Estimated by a model fitted to DFT

ML-r2SCAN+rVV10 run on P6_3/mmc zirconium(10-11)/P-3m1 SrMg2As2(0001) (remark: this method failed a lab check: work of separation) finished: work of separation = 1.6 J/m2
ML-r2SCAN+rVV10 run on Pnma CaH2(001) on P-3m1 CaMg2N2(0001) finished: work of separation = 1.3 J/m2
ML-r2SCAN+rVV10 run on P6_3/mmc lutetium(10-10)/Pm-3m NbRh3(100) finished: work of separation = 4.8 J/m2
ML-r2SCAN+rVV10 run on Cmcm SrSn(010)/Pm-3m ErMg(111) finished: work of separation = 1.3 J/m2
ML-r2SCAN+rVV10 run on Imm2 copper germanium telluride (121)/C2/m Hf2Te(100) finished: work of separation = 1.5 J/m2
ML-r2SCAN+rVV10 run on Fm-3m triiron aluminide (100)/I4/mmm Ba3In2O6(001) (remark: this method failed a lab check: work of separation) finished: work of separation = 1.4 J/m2
ML-r2SCAN+rVV10 run on Cmcm titanium disilicide (010)/Fm-3m potassium iodide (100) (remark: this method failed a lab check: work of separation) finished: work of separation = 0.5 J/m2
ML-r2SCAN+rVV10 run on Im-3m molybdenum(110)/Pmc2_1 InGaN2(110) [wurtzite (10-10)] (remark: this method failed a lab check: work of separation) finished: work of separation = 2.8 J/m2